Machine-learning estimates, not calculations

YI3(0001) (R-3) with a ZrS2(0001) (P-3m1) overlayer | estimated r2SCAN+rVV10 | work per unit area to separate the interface into two free surfaces 0.21 J/m2
TiN(001) bonded to Ta-ended Ta2B(001) | estimated r2SCAN+rVV10 (remark: this method has passed no lab check, and failed one on pairs that react) | reversible work per unit area to separate the interface into two free surfaces 3.8 J/m2
HfZrO4(001) (P21) [ferroelectric hafnia (100)] with a Nb3B4(001) (Immm) overlayer | estimated r2SCAN+rVV10 (remark: this method failed a lab check: work of separation) | work per unit area to separate the interface into two free surfaces 2.47 J/m2
P63mc ZnO(10-10) on P63mc BeO(10-10) | estimated r2SCAN+rVV10 | work per unit area to separate the interface into two free surfaces 0.91 J/m2
CuGaO2(01-12) (R-3m) with an YPt3(100) (Pm-3m) overlayer | estimated r2SCAN+rVV10 (remark: this method failed a lab check: work of separation) | work per unit area to separate the interface into two free surfaces 1.61 J/m2
BaMg2Bi2(0001) (P-3m1) with a Xe(110) (Fm-3m) overlayer | estimated r2SCAN+rVV10 | work per unit area to separate the interface into two free surfaces 0.15 J/m2
CuAu3(110) (Pm-3m) with a PtSn2(110) (Fm-3m) overlayer | estimated r2SCAN+rVV10 | work per unit area to separate the interface into two free surfaces 1.92 J/m2
Tl(0001) bonded to MgB-ended MgB2(10−14) | estimated r2SCAN+rVV10 (remark: this method has passed no lab check, and failed one on pairs that react) | reversible work per unit area to separate the interface into two free surfaces 1.3 J/m2
Ti5Si3(10-11) (P63/mcm) with a Rh2P(110) (Fm-3m) overlayer | estimated r2SCAN+rVV10 | work per unit area to separate the interface into two free surfaces 3.87 J/m2
LaGaO3(001) (Pnma) with a PbTe(110) (Fm-3m) overlayer | estimated r2SCAN+rVV10 | work per unit area to separate the interface into two free surfaces 0.6 J/m2
Im-3m Na(100) on P6322 Ni3N(10-11) | estimated r2SCAN+rVV10 | work per unit area to separate the interface into two free surfaces 1.65 J/m2
PdCu3(111) (Pm-3m) with a Ho(10-10) (P63/mmc) overlayer | estimated r2SCAN+rVV10 | work per unit area to separate the interface into two free surfaces 3.43 J/m2
P4/mbm Nb3B2(111) on P6/mmm LaZn5(10-10) | estimated r2SCAN+rVV10 | work per unit area to separate the interface into two free surfaces 3.74 J/m2
I4/mcm W5Si3(110) on P63mc CuI(11-20) | estimated r2SCAN+rVV10 (remark: this method failed a lab check: work of separation) | work per unit area to separate the interface into two free surfaces 1.43 J/m2
NiAl(110) on HfO2(−111) (baddeleyite structure) | estimated r2SCAN+rVV10 (remark: this method failed a lab check: a work of adhesion's change between two substrates) | reversible work per unit area to separate the interface into two free surfaces 1.03 J/m2
Fm-3m Au(100) on I4/mmm In(101) | estimated r2SCAN+rVV10 | work per unit area to separate the interface into two free surfaces 2.04 J/m2
Ti(10-11) (P63/mmc) with a Nb3Sn(110) (Pm-3n) overlayer | estimated r2SCAN+rVV10 | work per unit area to separate the interface into two free surfaces 4.43 J/m2
Cu2CdGeTe4(110) (I-42m) with a Bi3Se4(0001) (R-3m) overlayer | estimated r2SCAN+rVV10 (remark: this method failed a lab check: work of separation) | work per unit area to separate the interface into two free surfaces 0.38 J/m2
La2O2S(0001) (P-3m1) with an Y4C5(110) (Pbam) overlayer | estimated r2SCAN+rVV10 (remark: this method failed a lab check: work of separation) | work per unit area to separate the interface into two free surfaces 1.16 J/m2
YSi2(10-11) (P6/mmm) with a SrSn(111) (Cmcm) overlayer | estimated r2SCAN+rVV10 | work per unit area to separate the interface into two free surfaces 1.16 J/m2
YCu5(0001) (P6/mmm) with a Li(110) (Im-3m) overlayer | estimated r2SCAN+rVV10 | work per unit area to separate the interface into two free surfaces 2.06 J/m2
TbAs(100) (Fm-3m) with a MoO2(100) (P42/mnm) overlayer | estimated r2SCAN+rVV10 | work per unit area to separate the interface into two free surfaces 1.09 J/m2
AlO2H(100) (Pnma) with a WSi2(001) (I4/mmm) overlayer | estimated r2SCAN+rVV10 (remark: this method failed a lab check: work of separation) | work per unit area to separate the interface into two free surfaces 0.38 J/m2
Cu2ZnSnSe4(001) (I-4) with an AgCl(100) (Fm-3m) overlayer | estimated r2SCAN+rVV10 | work per unit area to separate the interface into two free surfaces 0.84 J/m2